- amorphous Si0.69P0.13La0.1Ca0.08O1.94: ML-r²SCAN with HSE06's shift (remark: a learned potential made the glass; this method failed a lab check) estimated optical band gap (Tauc) 6.78 eV
- amorphous tellurium yttrium aluminum oxynitride (Y/(Te+Y+Al) = 0.22, Al/(Te+Y+Al) = 0.16, N/(N+O) = 0.38): ML-r²SCAN with HSE06's shift (remark: a learned potential made the glass; this method failed a lab check) estimated optical band gap (Tauc) 2.94 eV